These calculated values have been blurred a little, so none is exact

## wurtzite zinc oxide, diffusion of the Ni(Zn)-V(Zn) complex, -2 charge state, unpaired electrons: 2
approximate hybrid DFT (HSE06) results
E_m in the (0 0 1) plane: 1.03 eV

## zircon-type ZrSiO4, interstitial Fe diffusion, +3 charge state, unpaired electrons: 5
approximate DFT (r2SCAN) results
energy barrier for migration along [0 0 1]: 0.25 eV

## rutile tin dioxide, interstitial C diffusion, +4 charge state
approximate hybrid DFT (HSE06) results
energy barrier for migration along [0 0 1]: 0.74 eV

## InP (F-43m), Zr migration by the interstitial mechanism, zinc-blende, charge +4
approximate DFT (r2SCAN) results
migration barrier for 3D diffusion: 2.29 eV

## α-quartz germania, interstitial Zn diffusion, +2 charge state
approximate hybrid DFT (HSE06) results
energy barrier for migration along [0 0 1]: 0.53 eV